Machine-learning estimates, not calculations

ML-predicted r2SCAN+rVV10 run on Fm-3m Au(111) on I4/mmm Pa(110) finished: W_sep = 3.29 J m-2